A fitted model's guesses (not simulated directly).

formula & symmetry & case & method & result \\
\hline
Be₄ZnSiC₄ & P4̄m2, #115 & (1 0 1) surface & ML-RPBE & adsorption energy of H by RPBE -0.85 eV \\
Sn₅Nb₃O₁₂F & P6₃/m, #176 & (0001) surface & an ML model of the study of adsorption in HSE06 (starting from r2SCAN's structures) & adsorption energy of H by HSE06 0.63 eV \\
NiAuSb & F4̄3m, #216 & (1 1 0) surface & an ML model of the study of adsorption in HSE06+D4 (starting from r2SCAN's structures) & adsorption energy of Cl by HSE06+D4 -0.83 eV \\
Au₉Al₄ & P4̄3m, #215 & (2 1 0) surface & an ML model of the study of adsorption in HSE06+D4 (starting from r2SCAN's structures) & adsorption energy of F by HSE06+D4 -1.50 eV \\
Sc₈FeCu₂ & C2/m, #12 & (0 1 0) surface & ML-RPBE & adsorption energy of O by RPBE -3.46 eV \\
C5H9NO6P2S & P-1 & (101) surface & ML-RPBE & adsorption energy of H by RPBE 0.64 eV \\
MoCl & Pnma, #62 & (2 1 0) surface & ML-DFT-r2SCAN & adsorption energy of O by r2SCAN 0.30 eV \\
Co₃Pt₂HgSn₂ & Fmmm, #69 & (0 0 1) surface & ML-RPBE & adsorption energy of H by RPBE 0.07 eV \\
Ti₂₈SiGeAu₁₂N₂₁ & P4̄m2, #115 & (1 1 2) surface & ML-RPBE & adsorption energy of H by RPBE -0.56 eV \\
K₃PtIn & P6̄m2, #187 & (112̄1) surface & ML-DFT-r2SCAN & adsorption energy of F by r2SCAN -2.21 eV \\
Tb₃Sc₄Al₃S₁₅ & P6̄c2, #188 & (101̄0) surface & an ML model of the study of adsorption in HSE06 (starting from r2SCAN+rVV10's structures) & adsorption energy of S by HSE06 -0.10 eV \\
Cr₃Cu₂Br₂ & R3̄m, #166 & (101̄4) surface & ML-DFT-r2SCAN & adsorption energy of F by r2SCAN -0.96 eV \\
Nb₂CN & P6₃/mmc, #194 & (0001) surface & ML-RPBE & adsorption energy of OH by RPBE -1.38 eV \\
Sr₈TiAl₆In₁₄ & P3m1, #156 & (112̄0) surface & ML-RPBE & adsorption energy of N by RPBE -0.87 eV \\
Ta₃MnZn₂C & Imm2, #44 & (1 3 0) surface & ML-RPBE & adsorption energy of COOH by RPBE -1.86 eV \\
NiPt₂ & Ccce, #68 & (0 1 1) surface & ML-RPBE & adsorption energy of C by RPBE 2.25 eV \\